None of the values below was calculated or measured; each is a machine-learned estimate of what the named method would yield. Some random noise has been added.

At the ML-HSE06 level, the complex binding energy for neutral pair from neutral constituents (positive means attraction) for a pair made of a rhenium substitutional and an aluminum interstitial defect in cubic diamond (carbon) is 3.8 eV.
The predicted best-site segregation energy (interface minus semiconductor interior) for an interstitial Co atom placed at the amorphous La0.6Al0.4O1.5-on-Ge (001) interface (remark: an idealized interface; a learned potential made the glass), using ML-r2SCAN, is about -0.9 eV.
The entry for Ag on Ge's site next to interstitial H in diamond-cubic Ge (Fd-3m) records the ML-HSE06 binding energy (positive if they attract) (between neutral defects) as 1.5 eV.
System: NiAl (110) on baddeleyite-type HfO2 (111) with C at 13.7 atoms per nm² between them (remark: this method failed a lab check: a work of adhesion's change between two substrates); functional: ML-r2SCAN+rVV10; relaxed separation work (lower of the values for leaving the impurity on the film or on the substrate): 0.55 J m⁻².
Here the total complex binding energy (summed formation energies of the neutral constituents minus that of the neutral cluster) for a vacancy whose nearest neighbours include three As in diamond-cubic Ge (Fd-3m) is given by ML-HSE06 as 4.8 eV.
Result for O on N's site next to interstitial Hf in beta-Si3N4 (P63/m), ML-HSE06 level, binding energy (positive if they attract) (between neutral defects): -0.1 eV.
Note that the ML-HSE06 binding energy of the complex for neutral pair from neutral constituents (isolated defects minus complex) for a P-for-O substitution paired with a Ni interstitial in cubic Sc2O3 (Ia-3, #206) is about 4.1 eV.
